Machine-learning estimates, not calculations

In0.5Ga0.5As, with In and Ga in alternate (001) planes (the real alloy is mostly random), chlorine interstitial beside barium substituting for gallium
functional: ML-predicted HSE06
remark: shallow levels aren't counted
transition level above valence band (+1/0): 0.05 eV

cubic diamond (C), one Ti atom in place of a host C atom and the O-on-C substitution on neighbouring sites
functional: ML-predicted HSE06
energy released by the reaction O_C(-1) + Ti_C(-1) → O_C–Ti_C(-2): 4.64 eV

θ-Al2O3, Sc_Al-Co_i pair
functional: estimated HSE06
equilibrium binding energy at mid-gap: 0.17 eV

tetragonal SrTiO3, Re on Sr's site next to a vacancy of O
functional: surrogate HSE06
remark: shallow levels aren't counted
transition level below conduction band (+3/+2): 0.41 eV

HfO2 (Pca21), N migration by the vacancy mechanism, polar orthorhombic, on O's site, paired with a vacancy of O, charge +1
functional: ML-estimated HSE06
migration barrier: 1.29 eV

4H-SiC (P63mc), nearest-neighbour pair of Sn substituting for C and a single Cr atom replacing Si
functional: ML-predicted HSE06
stabilization energy of the pair in Cr_Si(-1) + Sn_C(0) → Cr_Si–Sn_C(-1): 0.62 eV

wurtzite AlN (P63mc), Fe on Al's site next to interstitial C
functional: ML-HSE06
remark: shallow levels aren't counted
transition level below conduction band (-2/-3): 0.89 eV

diamond cubic Si, complex of Fe at an interstitial site and an interstitial Fe atom at nearest-neighbour separation
functional: surrogate HSE06
binding energy (positive if they attract) (Fe_i(0) + Fe_i(+1) → Fe_i–Fe_i(+1)): 0.34 eV

alpha-quartz GeO2, P on the Ge site next to Sr in place of one Ge atom
functional: ML-HSE06
remark: shallow levels aren't counted
+1/0 thermodynamic level (from VBM): 1.65 eV

α-quartz SiO2 (P3221), phosphorus on the silicon site next to interstitial copper
functional: ML-predicted HSE06
pair binding energy at total charge 0: 2.72 eV

MgO (Fm-3m), migration of interstitial chlorine, rock-salt, charge -1
functional: surrogate r2SCAN
migration barrier: 1.49 eV

zinc-blende CdTe (F-43m), Cu on the Cd sublattice next to As on the Te sublattice
functional: ML-predicted HSE06
binding energy (positive if they attract) (As_Te(-1) + Cu_Cd(0) → As_Te–Cu_Cd(-1)): 0.11 eV